Neither calculated nor measured, every value below is a machine-learned model's estimate of what the named method would find. Some random noise has been added.

Estimated r²SCAN+rVV10 predicts the relaxed separation work (lower of the values for leaving the impurity on the film or on the substrate) for a film of TiN(001) on N-terminated Ta<sub>2</sub>N(-12-11) (ε-Fe2N structure) with manganese at 3.9 atoms per nm² at the interface (remark: this method has passed no lab check, and failed one on pairs that react) to be 2.4 J/m².
In this work, the segregation energy (negative when the best interface site is more stable than a site inside the semiconductor) for the palladium interstitial located at the Si(100)/Ga<sub>0.9</sub>Al<sub>0.1</sub>O<sub>1.5</sub> boundary (remark: an idealized interface; a learned potential made the glass) at the estimated DFT-r2SCAN level is about 0.0 eV.
For a system consisting of the calcium-silicon pair (Ca_La–Si_O) in rhombohedral LAO (R-3c, rhombohedral), the estimated DFT-HSE06 binding energy (energy released on pairing) for neutral pair from neutral constituents is 1.7 eV.
For C on O's site next to interstitial Pd in cubic Y2O3 (Ia-3), we find the estimated DFT-HSE06 E$_b$ (positive if bound) for neutral defects to be 4.6 eV.
The estimated DFT-HSE06 data give the E$_b$ for neutral pair from neutral constituents (positive means attraction) for a $\mathrm{Pd_{Ge}}$-$\mathrm{Mn_{i}}$ pair in zincblende SiGe (F$\bar{4}$3m, an ordered alloy) as 1.90 eV.
Applied to the chromium interstitial added to a vacancy whose nearest neighbours include four In in silicon-I, estimated DFT-HSE06 gives the interstitial detachment energy (cost of moving the added interstitial far from the cluster, all species neutral) as about 1.23 eV.
